Machine-learning estimates, not calculations

| formula | case | theory | remark | location of ε(-1/-2) above the valence band edge [eV] |
|---|---|---|---|---|
| α-Al2O3 | Fe on the Al sublattice and the Si-on-O substitution side by side | surrogate HSE06 | shallow levels aren't counted | 5.23 |